The numbers that follow are not calculations or measurements: all are machine-learned estimates of what the specified method would give. Some random noise has been added.

Entry for a vacancy with one B on neighbouring lattice sites in Ge with the Nb interstitial attached: surrogate HSE06 attachment energy (one extra neutral interstitial joining a neutral cluster, positive if bound) = 4.38 eV.
Our surrogate HSE06 estimate of the pairwise binding energy for a single Na atom replacing Si and Sb substituting for Ge side by side in SiGe, ordered as zinc blende (the real alloy is random) (remark: all defects neutral) is about 1.66 eV.
The surrogate HSE06 data give the pair stabilization energy (energy saved by combining two neutral defects into a neutral complex) for the B_Ge substitutional defect with the Mg_Ge substitutional defect as its nearest neighbour in Ge as 0.89 eV.
The surrogate HSE06 association energy (energy released on pairing, with all species neutral) for SiGe, ordered as zinc blende (the real alloy is random) containing Ag substituting for Si and one Zn atom in an interstitial position as nearest neighbours is 1.7 eV.
Q: What is the surrogate HSE06 interstitial binding energy (relative to the existing neutral cluster and a distant neutral interstitial, positive if bound) for a monovacancy with two Bi substituted in its first shell in Ge (Fd-3m) after capturing an extra Hf atom between lattice sites? A: 2.01 eV.
Here the defect-pair binding energy (all species neutral, positive for attraction) for Y on the Si sublattice immediately neighbouring a single Hf interstitial in silicon is given by surrogate HSE06 as about 2.5 eV.
We consider the complex formed when the Zr interstitial joins a cluster of one S substituted next to a vacancy in Ge (Fd-3m), for which the surrogate HSE06 sequential binding energy (energy with which the preformed neutral cluster holds one further neutral interstitial) is 3.1 eV.
[surrogate HSE06] The defect-pair binding energy for a single Pt interstitial directly beside Sb substituting for Si in SiGe, ordered as zinc blende (the real alloy is random) (remark: all defects neutral) is about 0.2 eV.
For the W-on-Ge substitution and substitutional Te on the Ge site side by side in Ge (Fd-3m), the association energy (energy released on pairing, with all species neutral) expected from surrogate HSE06 is 1.70 eV.
For substitutional Cu on the Ge site adjacent to Fe substituting for Ge in Ge (Fd-3m), the binding energy (separated minus paired, all defects neutral) expected from surrogate HSE06 is about 0.3 eV.
We report the surrogate HSE06 interstitial trapping energy for one Zr atom in an interstitial position held at a dopant-vacancy complex of composition P2V in Si (remark: all defects neutral) as about 3.0 eV.
With surrogate HSE06, the binding energy for the 1NN complex of the Mg_Si substitutional defect with Se substituting for Ge in SiGe (remark: all defects neutral) is 2.8 eV.
For a single Mg atom replacing Ge immediately neighbouring a single Ni interstitial in Ge, the surrogate HSE06 neutral complex binding energy is 1.8 eV.
For the defect binding energy (pair and separate parts all uncharged, positive means bound) for Si with Cd on the Si sublattice sitting right next to substitutional vanadium, the surrogate HSE06 value is 1.21 eV.
The surrogate HSE06 data give the defect binding energy (pair and separate parts all uncharged, positive means bound) for the F_Si substitutional defect and Cr at a site normally held by Si in adjacent positions in the silicon lattice as 2.4 eV.
In the surrogate HSE06 description of the first-neighbour pair formed by Ca at a site normally held by Si and Na at a site normally held by Ge in SiGe (F-43m), the pair binding energy (neutral charge states, negative if unbound) is 3.1 eV.
As for a defect pair in SiGe (F-43m) with the Cr_Ge substitutional defect next to Sc occupying one Ge site, the pair binding energy (neutral charge states, negative if unbound) with surrogate HSE06 comes out at 0.8 eV.
We report the surrogate HSE06 defect-defect binding energy for a single Sb atom replacing Ge in the first coordination shell of an interstitial Pd atom in germanium (remark: all defects neutral) as about 0.52 eV.
